A fitted model's guesses for possibly hypothetical materials:

We ran ML-r2SCAN on YNiBC [P4/nmm] and found that its density of states at the Fermi level is 0.16 per eV per atom.
When BiInO2 [R-3m] is calculated with ML-r2SCAN, the bulk modulus divided by modulus of rigidity is 2.9.
When LaVTeO6 [P-1] (temp. 300 K) is calculated with ML-r2SCAN+U, the four-phonon scattering as a percentage of all scattering of heat-carrying phonons is 7.
We ran ML-r2SCAN on RuFe3AuN4 [I4/mmm] and found that its cohesive energy (E_coh) is 4.6 eV per atom.
We ran ML-r2SCAN on ThZrF8 [P21/c] and found that its CB1–CB2 separation is 0.0 eV.
We ran ML-r2SCAN+rVV10 on AlGa8B7As16 [I-42d] and found that its Debye temperature Θ_D based on the mean phonon frequency ⟨ω⟩ is 544 K.
When NaLi4Cl5 [C2/m] (temp. 300 K) is calculated with ML-r2SCAN, the median phonon mean free path for heat conduction is 6 nm.
When Ra2Ag2TeSeF2 [P4mm] is calculated with ML-r2SCAN, the largest longitudinal piezoelectric charge coefficient is 1 pC/N.
We ran ML-r2SCAN with HSE06's shift on a-Si18.8Lu8.3B5.4Hf3.6O60.7N3.2 (remark: a learned potential made the glass; this method failed a lab check) and found that its index of refraction (n) for 633 nm light is 1.69.
We ran ML-r2SCAN+U+rVV10 on CaO2 [P-3m1] and found that its specific heat at constant volume at 298 K is 0.84 J/g·K.
We ran ML-r2SCAN on CaAg2Ge4Ga [R-3m] and found that its Im ε_inter at ħω = 2 eV is 21.
We ran ML-r2SCAN on Y4N3 [P21/c] and found that its spin-orbit-corrected formation energy per atom is -1.7 eV per atom.
When Pt3Ga3Ge2TaO14 [I212121] is calculated with ML-r2SCAN, the magnetic moment is 0.00 μ_B/atom.
When La2ScAu3Fe4 [P-4m2] is calculated with ML-r2SCAN, the ε_2 at 633 nm is 18.
When Ca6RhPd [C2/m] is calculated with ML-r2SCAN+rVV10, the atomic volume is 32 Å3/atom.
When Nd9Fe4Cu8Si12 [Pmna] is calculated with ML-r2SCAN, the Im ε_inter at ħω = 3 eV is 13.
When NaAsSe2 [Cc] is calculated with ML-r2SCAN, the vib. free energy (100 K) is 18 meV per atom.
We ran ML-r2SCAN+rVV10 with HSE06 band edges on the Si vacancy (V_Si) in Cd2Si3Se4S4 [P-4] (at the allowed chemical potentials that minimize its formation energy) (remark: further charges may be stable) and found that its formation energy (charge -1, Fermi level at VBM) is 4.2 eV.
We ran ML-r2SCAN on Ru3Se2 [Cmcm] and found that its ε_2 at 633 nm is 25.
When Zr8Sc2Sn5CN4 [P3] is calculated with ML-r2SCAN, the product of resistivity and mean free path is 17 ×10⁻¹⁶ Ω m².
We ran ML-r2SCAN+U on TiCF7 [P-4] (temp. 300 K) and found that its coherence contribution to lattice thermal conductivity in percent is 37.
When La2W2O5 [P-3] is calculated with ML-r2SCAN, the σ_abs/V for a small spherical nanoparticle in water at λ = 700–1350 nm is 4.8 μm²/μm³.
We ran ML-r2SCAN on CaMn7Fe2Pd3Au3 [R-3m] and found that its Im ε_inter at ħω = 1.25 eV is 27.
We ran ML-r2SCAN on Pd7AgTe2 [I4/mmm] and found that its D_calc is 10 g/cc.